Surrogate-model predictions for materials that may not exist (not simulated directly).

FeGeSbO6 (110) (space group #102), from the bulk band edges
functional: ML-r2SCAN+U
E_vac − E_CBM: 5.91 eV

Ca6Ni5O15 (space group R32), (11-20) surface, from the bulk band edges
functional: ML-HSE
E_vac − E_CBM: 2.47 eV

Hf3Ce2Te6Se12 (001) (space group #2), from the bulk band edges
functional: ML-HSE
E_vac − E_CBM: 4.54 eV

PNH2 (100) (space group #36), from the bulk band edges
functional: ML-r2SCAN+rVV10
E_vac − E_CBM: 1.07 eV

TaBa2O3N (100) (space group #63), from the bulk band edges
functional: ML-r²SCAN
E_vac − E_CBM: 0.87 eV

W2Ba3O9 (131) (space group #15), from the bulk band edges
functional: ML-r²SCAN
E_vac − E_CBM: 2.86 eV

ZnNiAl4O8 (space group R3m), (21-31) surface, from the bulk band edges
functional: ML-r2SCAN+U
E_vac − E_CBM: 2.22 eV

Li14H16Ag2F6N6O8S2 (space group C2/m), (001) surface, from the bulk band edges
functional: ML-HSE
E_vac − E_CBM: 1.33 eV

copper iron selenide (110) (space group #122), from the bulk band edges
functional: ML-HSE
E_vac − E_CBM: 4.88 eV

Mn(OH)Br (space group Pnma), (101) surface, from the bulk band edges
functional: ML-HSE
E_vac − E_CBM: 2.64 eV

Hg3CdZnMg3S8 (100) (space group #33), from the bulk band edges
functional: ML-HSE
E_vac − E_CBM: 4.38 eV

BiSr3P (210) (space group #221), from the bulk band edges
functional: ML-HSE
E_vac − E_CBM: 2.21 eV

SrFe3O13P3 (001) (space group #11), from the bulk band edges
functional: ML-HSE
E_vac − E_CBM: 5.18 eV

CaBa4O6 (01-12) (space group #167), from the bulk band edges
functional: ML-r²SCAN
E_vac − E_CBM: 0.53 eV

SrCsAsO3 (10-3) (space group #14), from the bulk band edges
functional: ML-HSE
E_vac − E_CBM: 0.06 eV

Ba2ZnAs2 (space group Ibam), (011) surface, from the bulk band edges
functional: ML-r2SCAN+rVV10
E_vac − E_CBM: 2.16 eV